Surrogate-model predictions for real and hypothetical materials

Compound & Symmetry & System & Method & Remark & Result \\
\hline
La2Ir2Ga & C2/c & - & ML-r²SCAN & - & free-carrier plasma frequency 2.19 eV \\
NbPd$_3$ (101)/Sr$_4$As$_2$O (001) stack & - & - & ML-r2SCAN+rVV10 & this method failed a lab check & ideal work of separation 1.87 J/m^2 \\
SiBAsO$_6$ & P-1, No. 2 & O vacancy diffusion, ion charge: -2, path: the easiest & ML-r2SCAN on a learned potential's paths & - & activation barrier for hopping 1.14 eV \\
TaPtGe(210) slab & Pnma, No. 62 & - & an ML model of the study of adsorption in HSE06+D4 (starting from r2SCAN+rVV10's structures) & - & E$_{ads}$ of CO (HSE06+D4) -1.56 eV \\